Estimated by a model fitted to DFT

At the ML-HSE06 level, a nearest-neighbor pair of a V_Si vacancy and Ba substituting for Si in Si2N2O (space group Cmc21) shows an energy released by the reaction Ba_Si(-1) + v_Si(0) → Ba_Si–v_Si(-1) of 3.57 eV.
According to ML-estimated HSE06, Zr occupying one Hf site immediately neighbouring the Be_i defect in monoclinic HfO2 (space group P21/c) has a fixed-charge binding energy for Zr_Hf(0) + Be_i(0) → Zr_Hf–Be_i(0) of 0.11 eV.
At the ML-predicted HSE06 level, substitutional Ga on the Hf site and the K_i defect on neighbouring sites in hafnon, HfSiO4 shows a binding energy with pair and constituents neutral of 7.28 eV.
According to ML-DFT-HSE06, a vanadium interstitial defect neighboring a substitutional sulfur dopant in diamond-cubic Ge has a binding energy Eb (EF at the VBM, energy cost of separating the pair) of 0.35 eV.
At the ML-predicted HSE06 level, the nearest-neighbour pair of the In-on-Sn substitution and Na occupying one Sn site in rutile SnO2 (space group P42/mnm) shows a binding energy (positive if they attract) (between neutral defects) of 1.17 eV.
According to ML-estimated HSE06, the 1NN complex of Zr at a site normally held by Al with substitutional Y on the Al site in α-Al2O3 has a binding energy (positive if they attract) (Y_Al(0) + Zr_Al(+1) → Y_Al–Zr_Al(+1)) of 0.19 eV.
At the estimated HSE06 level, the F_S-V_W pair in 2H-WS2 (space group P63/mmc) shows a binding energy of the neutral pair of 2.48 eV.
According to surrogate HSE06, a complex of one Ag atom in place of a host Si atom and one Fe atom in an interstitial position at nearest-neighbour separation in diamond cubic Si (space group Fd-3m) has a complex binding energy for total charge -1 of 1.15 eV.
At the surrogate HSE06 level, the Ga_In-Mn_In pair in zinc-blende InP (space group F-43m) shows a binding energy for E_F pinned at the conduction band's bottom of -0.02 eV.
According to ML-HSE06, Ba on Si's site next to interstitial H in alpha-quartz SiO2 (space group P3221) has a binding energy (Fermi level at the conduction band's bottom) of -0.89 eV.
According to ML-estimated HSE06, a nearest-neighbor pair of a Ni atom at an interstitial site and substitutional B on the Ga sublattice in β-Ga2O3 has a binding energy, neutral complex from neutral partners of 0.71 eV.
At the ML-estimated HSE06 level, a complex of a single Mn atom replacing Zn and the Ca_Zn substitutional defect at nearest-neighbour separation in wurtzite ZnO shows a stabilization energy of the pair in Ca_Zn(0) + Mn_Zn(+2) → Ca_Zn–Mn_Zn(+2) of 0.19 eV.
At the estimated HSE06 level, Al in place of one C atom paired with F on the C site in 4H-SiC (space group P63mc) shows a binding energy (positive if they attract) (Fermi level at the conduction band's bottom) of 1.42 eV.
According to surrogate HSE06, germanium substituting for cadmium beside substitutional silver on the cadmium sublattice in cubic CdTe has a binding energy for all-neutral constituents of 0.82 eV.
At the surrogate HSE06 level, Si substituting for O directly beside Sn occupying one La site in hexagonal La2O3 (space group P-3m1) shows a binding energy (positive if they attract) (Si_O(0) + Sn_La(+1) → Si_O–Sn_La(+1)) of 1.81 eV.
According to surrogate HSE06, the Mg_Ga-Si_P pair in zinc-blende GaP has an energy lowering upon pairing, Mg_Ga(-1) + Si_P(-1) + h⁺ → Mg_Ga–Si_P(-1) of -0.07 eV.
At the ML-predicted HSE06 level, germanium on the aluminum site next to a nickel atom occupying an aluminum site in wurtzite AlN (space group P63mc) shows a neutral binding energy of 4.32 eV.
At the ML-HSE06 level, Si on Ge's site next to interstitial Cl in rutile GeO2 shows a binding energy (positive if they attract) (Si_Ge(0) + Cl_i(+1) → Si_Ge–Cl_i(+1)) of 0.31 eV.
At the surrogate HSE06 level, the As_O-Mn_i complex in MgO (space group Fm-3m) shows a binding energy associated with As_O(+1) + Mn_i(+3) → As_O–Mn_i(+4) of 0.29 eV.
According to surrogate HSE06, one Fe atom in an interstitial position and Te on the Sb sublattice on neighbouring sites in zinc-blende GaSb has a binding energy (positive if they attract) (between neutral defects) of 0.1 eV.
At the ML-predicted HSE06 level, a complex of a Fe atom occupying a Ce site and a Cl interstitial in ceria (CeO2) shows a defect-pair binding energy for Fe_Ce(-2) + Cl_i(+1) → Fe_Ce–Cl_i(-1) of 1.49 eV.
According to ML-HSE06, calcium replacing a zirconium atom paired with cadmium substituting for zirconium in baddeleyite (ZrO2) has a binding energy with pair and constituents neutral of 0.9 eV.
At the ML-HSE06 level, the K-on-Sn substitution and substitutional Fe on the Sn site on neighbouring sites in alpha-SnO shows a complex binding energy for total charge 0 of 0.39 eV.
According to surrogate HSE06, copper at a molybdenum site next to a missing sulfur atom in bulk 2H-MoS2 has a binding energy (positive if they attract) (Cu_Mo(-2) + v_S(-1) → Cu_Mo–v_S(-3)) of 0.67 eV.